Calculated results with some random noise added

approximate HSE run on m-HfO₂, F(O)-Lu(Hf) complex finished: transition level ε(+1/0) measured from the VBM = 0.31 eV